Estimated by a model fitted to DFT

We ran ML-estimated hybrid DFT (HSE06) on a Sr_Hf-Ag_Hf pair in polar orthorhombic hafnium oxide in Pca2₁, no. 29 and found that its pair binding energy ((Ag_Hf-Sr_Hf)[0] formed from Ag_Hf[0] + Sr_Hf[0], positive = bound) is 1.03 eV.